Crystal  Theory  Remark  Schottky barrier Φn [eV]
YIr2 in contact with O-terminated diamond(111)  ML-r2SCAN with HSE06 band edges  this method failed a lab check  4.37
Pd2As in contact with c-BN(001)  ML-r2SCAN with HSE06 band edges  this method failed a lab check  3.48
titanium aluminide in contact with O-terminated diamond(001)  ML-r2SCAN with HSE06 band edges  this method failed a lab check  3.05
Pt3Sn on GaP(001)  ML-r2SCAN with HSE06 band edges  this method failed a lab check  1.28
Rh3Te2 in contact with β-Ga2O3(001)  ML-r2SCAN with HSE06 band edges  this method failed a lab check  1.09
nickel diarsenide in contact with aluminum nitride (000-1)  ML-r2SCAN with HSE06 band edges  this method failed a lab check  3.04
PdSn in contact with 4H-SiC(000-1)  ML-r2SCAN with HSE06 band edges  this method failed a lab check  1.40
sodium in contact with β-Ga2O3(-201)  ML-r2SCAN with HSE06 band edges  this method failed a lab check  -0.12
Pd2As in contact with silicon(111), with segregated Ir  ML-r2SCAN with HSE06 band edges  this method failed a lab check  0.63
NbPt2 in contact with Ga2AsSb(001)  ML-r2SCAN with HSE06 band edges  this method failed a lab check  0.16
ZrRu in contact with cadmium sulfide (000-1)  ML-r2SCAN with HSE06 band edges  this method failed a lab check  0.34
ScCo in contact with gallium nitride (10-10)  ML-r2SCAN with HSE06 band edges  this method failed a lab check  0.64
YIn in contact with SiGe(001)  ML-r2SCAN with HSE06 band edges  this method failed a lab check  0.33
PdBi2 on Si(111)  ML-r2SCAN with HSE06 band edges  this method failed a lab check  0.65
HfPt3 in contact with 6H-SiC(0001)  ML-r2SCAN with HSE06 band edges  this method failed a lab check  1.49
LaGa2 on diamond(001)  ML-r2SCAN with HSE06 band edges  this method failed a lab check  4.24